{"compound": "ErAlInGa4", "space_group": "P63/mmc, #194", "method": "ML-DFT-r2SCAN", "plasma frequency [eV]": 5.82}
{"compound": "Co2PtGe", "space_group": "I-4m2, #119", "method": "ML-DFT-r2SCAN", "plasma frequency [eV]": 5.01}
{"compound": "Ba2Pt3Al9", "space_group": "C2/c, #15", "method": "ML-DFT-r2SCAN", "plasma frequency [eV]": 2.65}
{"compound": "HfCoRu2C", "space_group": "P4/mmm", "method": "ML-DFT-r2SCAN", "plasma frequency [eV]": 2.94}
{"compound": "Fe4NiGa2", "space_group": "R-3m", "method": "ML-DFT-r2SCAN", "plasma frequency [eV]": 5.83}
{"compound": "La2Pd2Se", "space_group": "R-3m", "method": "ML-r2SCAN+rVV10", "plasma frequency [eV]": 2.20}
{"compound": "HfPd2Cu", "space_group": "Pmmn, #59", "method": "ML-DFT-r2SCAN", "plasma frequency [eV]": 4.81}
{"compound": "Nb3Fe3NiSnTe8", "space_group": "P21/c, #14", "method": "ML-r2SCAN+rVV10, from the Fermi surface", "mean plasma energy ħω_p [eV]": 1.21}
{"compound": "Hg3RuBr3", "space_group": "P21/m, #11", "method": "ML-r2SCAN+rVV10", "plasma frequency [eV]": 1.83}
{"compound": "CaPtAl4", "space_group": "Cmcm, #63", "method": "ML-DFT-r2SCAN", "plasma frequency [eV]": 5.02}
{"compound": "Ti2Rh5Si", "space_group": "Pbam, #55", "method": "ML-DFT-r2SCAN", "plasma frequency [eV]": 2.49}
{"compound": "Mg4Ag11Be", "space_group": "Cmcm, #63", "method": "ML-DFT-r2SCAN", "unscreened plasma frequency ωp from the r²SCAN functional [eV]": 6.77}
{"compound": "V6SnZn", "space_group": "Pm-3, #200", "method": "ML-DFT-r2SCAN", "plasma frequency [eV]": 1.84}
{"compound": "Te4Zr7", "space_group": "P-1", "method": "ML-DFT-r2SCAN", "plasma frequency [eV]": 1.75}
{"compound": "Sc2Ni3IrSn4", "space_group": "P-4m2, #115", "method": "ML-DFT-r2SCAN", "plasma frequency [eV]": 3.91}
{"compound": "HfMg3In4Pd11", "space_group": "P42/mmc", "method": "ML-DFT-r2SCAN", "plasma frequency [eV]": 4.68}
{"compound": "FeNiAl4", "space_group": "Cm, #8", "method": "ML-DFT-r2SCAN", "plasma frequency [eV]": 2.75}
{"compound": "Y2NiCu3Al4", "space_group": "P-4m2, #115", "method": "ML-DFT-r2SCAN", "plasma frequency [eV]": 5.28}
{"compound": "CrCoIr", "space_group": "P21/m, #11", "method": "ML-DFT-r2SCAN", "plasma frequency [eV]": 3.34}
{"compound": "La4YC10", "space_group": "Fmmm, #69", "method": "ML-DFT-r2SCAN", "plasma frequency [eV]": 5.14}
{"compound": "Sc3BeGa3Ni12Rh3", "space_group": "Cmmm, #65", "method": "ML-DFT-r2SCAN", "plasma frequency [eV]": 2.81}
{"compound": "Ca2YPt7P3", "space_group": "I-4m2, #119", "method": "ML-DFT-r2SCAN", "plasma frequency [eV]": 2.62}
{"compound": "LaAgSbN", "space_group": "P4/nmm", "method": "ML-DFT-r2SCAN", "plasma frequency [eV]": 3.64}
{"compound": "U2Ir2In", "space_group": "P4/mbm", "method": "ML-DFT-r2SCAN", "plasma frequency [eV]": 2.06}